# Machine-learning estimates for possibly hypothetical materials (not first-principles results)

We ran ML-r2SCAN+U on monoclinic copper sulfate (C2/c) and found that its E is 47.3 GPa.

When orthorhombic scandium oxychloride (Pmmn) is calculated with ML-r2SCAN+rVV10, the E is 66 GPa.